{"compound": "KInW2O8 (potassium indium double tungstate)", "space_group": "P1, No. 1", "method": "ML-r2SCAN shifted to the HSE06 gap", "long-wavelength refractive index": 1.99}